Surrogate-model predictions

crystal & space group & case & functional & result \\
\hline
beta-Si3N4 & - & one H atom in an interstitial position directly beside Zr at a site normally held by Si & surrogate HSE06 & binding energy for Zr_Si(-2) + H_i(-1) → Zr_Si–H_i(-3) -0.15 eV \\
cubic ZnS & - & S at a site normally held by Zn directly beside an empty S lattice site & surrogate HSE06 & energy gain upon S_Zn(0) + v_S(+2) → S_Zn–v_S(+2) 1 eV \\
monoclinic ZrO2 & - & nearest-neighbor pair of a Li atom at an interstitial site and a C atom occupying a Zr site & ML-HSE06 & binding energy of the neutral pair 2.27 eV \\
4H-SiC & P63mc & Al_Si-Sn_C complex & ML-estimated HSE06 & binding energy (positive if they attract) (Al_Si(-1) + Sn_C(0) → Al_Si–Sn_C(-1)) -0.12 eV \\
α-quartz SiO2 & - & Na-on-Si substitution as a nearest neighbour of substitutional F on the O site & ML-estimated HSE06 & binding energy with the Fermi level at the valence band's top 1.26 eV \\
bulk hexagonal BN & - & Hf on B's site next to Si on B's site & surrogate HSE06 & binding energy of the pair in charge state +2 -0.58 eV \\
bulk 2H-WS2 & - & 1NN complex of the Ba_W substitutional defect with Sc at a site normally held by W & surrogate HSE06 & binding energy (attraction positive) for Ba_W(-1) + Sc_W(-1) → Ba_W–Sc_W(-2) 0.51 eV \\
zinc-blende InP & - & 1NN complex of interstitial Cl with Zn occupying one In site & estimated HSE06 & E_B (neutral) 1.66 eV \\
rutile GeO2 & - & H_i interstitial beside tantalum at a germanium site & ML-predicted HSE06 & binding energy evaluated at the valence band's top -0.3 eV \\
monoclinic HfO2 & P21/c & H_i defect as a nearest neighbour of interstitial C & ML-predicted HSE06 & binding energy associated with C_i(+4) + H_i(+1) → C_i–H_i(+5) -0.8 eV \\
bixbyite In2O3 & Ia-3 & Ag_In-K_In complex & ML-estimated HSE06 & charge-conserving binding energy for Ag_In(0) + K_In(-2) → Ag_In–K_In(-2) 0.63 eV \\
wurtzite AlN & - & As at a site normally held by N with a single Fe atom replacing Al as its nearest neighbour & ML-predicted HSE06 & Fermi-level-dependent binding energy at mid-gap 0.54 eV \\
hexagonal La2O3 & - & Ge on La's site next to Mg on La's site & estimated HSE06 & defect-pair binding energy for Ge_La(+1) + Mg_La(-1) → Ge_La–Mg_La(0) 0.4 eV \\
diamond (C) & - & Ba on C's site next to Ge on C's site & surrogate HSE06 & binding energy (positive if they attract) (between neutral defects) 1.91 eV \\
wurtzite GaN & - & Be interstitial beside Na in place of one Ga atom & ML-estimated HSE06 & complex binding energy for total charge 0 3.04 eV \\
α-Al2O3 & R-3c & W occupying one Al site in the first coordination shell of substitutional Mg on the Al site & surrogate HSE06 & binding energy for all-neutral constituents 5.03 eV \\
diamond cubic Si & No. 227 & complex of vanadium at an interstitial site and an As substitutional & ML-predicted HSE06 & binding energy (positive if they attract) (As_Si(+1) + vanadium_i(0) → As_Si–vanadium_i(+1)) 0.16 eV \\
SiGe, ordered as zinc blende (the real alloy is random) & - & Sn_Ge-V_Si complex & ML-estimated HSE06 & binding energy (positive if they attract) (Fermi level at mid-gap) 0.71 eV \\
2H-MoS2 & - & Ga_Mo substitutional defect and the B_Mo substitutional defect side by side & ML-estimated HSE06 & binding energy (positive if they attract) (B_Mo(-1) + Ga_Mo(-2) → B_Mo–Ga_Mo(-3)) -0.12 eV \\
Cu2O & Pn-3m & Ge_Cu-In_Cu complex & ML-predicted HSE06 & binding energy (positive if they attract) (between neutral defects) 0.18 eV \\
Hf0.5Zr0.5O2 in hafnia's polar orthorhombic form, with Hf and Zr in alternate (001) planes & - & substitutional Cu on the Zr site in the first coordination shell of Fe substituting for Zr & surrogate HSE06 & pair binding energy (Cu_Zr(-1) + Fe_Zr(-1) → Cu_Zr–Fe_Zr(-2)) 0.32 eV \\
cubic Sc2O3 & Ia-3 & complex of an interstitial Cl atom and Cu substituting for Sc at nearest-neighbour separation & surrogate HSE06 & binding energy at E_F = the conduction band's bottom 0.43 eV \\
rhombohedral LaAlO3 & - & single Hf atom replacing Al directly beside Y occupying one Al site & ML-estimated HSE06 & equilibrium binding energy at mid-gap 0.06 eV \\
wurtzite ZnO & - & Al atom occupying a Zn site paired with Sb replacing a Zn atom & ML-estimated HSE06 & E_B (neutral) -0.41 eV \\